Within ML-r2SCAN, MnGa15As15Te [R3m] is found to have an optical dielectric constant calculated with r2SCAN of 11.6.
Within ML-HSEsol, HfEuS3 [Pnma, No. 62] is found to have an optical dielectric constant of 7.60.
ZnTlGaO4 [R3m] was studied in ML-r2SCANh, where its optical dielectric constant equals 4.44.
Sr2CoSbO6 [C2/m] was studied in ML-HSE06, where its optical dielectric constant equals 4.59.
In2Te2O [I41md] was studied in ML-HSE06, where its optical dielectric constant equals 6.12.
Within ML-HSE06, Sr3NiNb2O9 [P-3m1] is found to have an optical dielectric constant of 4.36.
BaGdRbSe3 [Cmcm] was studied in ML-HSE06, where its optical dielectric constant equals 4.81.
Mg3Cr2Si3O12 [Ia-3d] was studied in ML-r2SCAN+U and HSE06, where its optical dielectric constant equals 3.26.
CoFeAg2F6 [P21/c, No. 14] was studied in ML-HSE06, where its optical dielectric constant equals 2.87.
Within ML-HSEsol, SrHfAs2 [I-42d] is found to have an optical dielectric constant of 8.3.
Ga7ReB8F32 [P1, No. 1] was studied in ML-r2SCAN, where its optical dielectric constant calculated with r2SCAN equals 2.36.
Within ML-HSE06, Al2SrBa2As4 [C2/m, No. 12] is found to have an optical dielectric constant of 8.8.